Estimates for ideal, clean interfaces

ML-r2SCAN+rVV10 gives Fm-3m Ir(100) on R-3m NaInSe2(11-20) (remark: this method failed a lab check: work of separation) a separation work of 2.22 J/m^2. ML-r2SCAN+rVV10 gives a rhombohedral KPrS₂(0001)/tetragonal CdAs₂(100) junction a separation work of 0.64 J/m^2. ML-r2SCAN+rVV10 gives a cubic LaCd(110)/cubic Mg₂Ge(110) junction (remark: this method failed a lab check: work of separation) a separation work of 1.54 J/m^2. ML-r2SCAN+rVV10 predicts that a face-centered cubic Al(100)/anosovite-type Ta₃N₅(001) junction (remark: this method failed a lab check: work of separation) has a separation work of 1.6 J/m^2.